Surrogate-model predictions

## 4H-carborundum (P6_3mc), complex formed by germanium substituting for silicon and cadmium substituting for silicon (Ge_Si–Cd_Si)
ML-hybrid DFT (HSE06) results
remark: shallow levels aren't counted
transition level ε(+/0) measured from the VBM: 0.14 eV